Surrogate-model predictions (not first-principles results):

ML-hybrid DFT (HSE06) run on (0 0 1)-oriented tetragonal sodium strontium fluoride Na3Sr2F7 surface in I4/mmm, from the bulk band edges finished: ionization potential = 8.13 eV
ML-r²SCAN+rVV10 run on Cu (001) on a CeO2 (110) substrate (remark: this method failed a lab check) finished: work of separation = 1.40 J/m²
ML-r²SCAN+rVV10 run on F-43m NbRuSb(100) on Fm-3m ErAs(100) (remark: this method failed a lab check) finished: work of separation = 1.90 J/m²
ML-DFT (r2SCAN) run on (1 1 0)-oriented tetragonal magnesium platinum oxide Mg2PtO4 surface in P4122, from the bulk band edges finished: ionization potential = 5.52 eV
ML-HSE06 + spin-orbit coupling run on Ga0.5In0.5P/Sn0.0625Ge0.9375 heterostructure on a (110) Ge substrate (remark: this method failed a lab check) finished: hole barrier from the first layer into the second = -1.15 eV
ML-DFT (r2SCAN) run on rhombohedral GaMo4Se8 finished: electronic permittivity by r2SCAN = 12.0
ML-DFT (r2SCAN) run on hexagonal ZrP (zirconium monophosphide) in P-6m2, neutral phosphorus vacancy, at the P-rich extreme finished: defect formation energy = 3.89 eV
ML-r²SCAN+U run on (4 1 0)-oriented orthorhombic beryllium aluminum chromium oxide BeAlCrO4 surface in Pnma finished: ionization potential = 5.88 eV
ML-DFT (r2SCAN) run on hexagonal Zr-Nb-Fe compound ZrNb2Fe5 in P63mc finished: energy of formation = -0.04 eV per atom
ML-r²SCAN+U run on monoclinic barium vanadium oxide Ba2V3O9 in P21 finished: shear modulus = 30.4 GPa
ML-DFT (r2SCAN) run on amorphous SiO2/HfO2 with a mixed-oxide dipole layer (50% Mo, 50% La) (remark: a learned potential made the glass; this method failed a lab check; the HfO2 is largely crystalline) finished: threshold shift = -0.439 V
ML-r²SCAN with HSE06 band edges run on film of V3Si on 4H-SiC (0001) (remark: this method failed a lab check) finished: electron barrier = 0.93 eV
ML-r²SCAN+rVV10 with HSE06 band edges run on Ni (111) on a La2SiO5 (100) substrate finished: electron barrier = 2.82 eV
ML-hybrid DFT (HSE06) run on triclinic Ge8Ir15MnO56 in P1 finished: estimated band gap = 0.40 eV
an ML model of the study of a defect (r²SCAN, against HSE06's band edges, with one trapped carrier's self-interaction removed) run on monoclinic Ag4CdGe2S7 in Cc, interstitial indium (remark: further charges may be stable) finished: defect's formation energy in mid-gap, under the growth that favours it = 2.14 eV
ML-r²SCAN with HSE06 band edges run on orthorhombic GeHg2S4 in Pnma, antimony atom occupying a germanium lattice site (remark: further charges may be stable) finished: transition level above valence band (+1/0) = 1.54 eV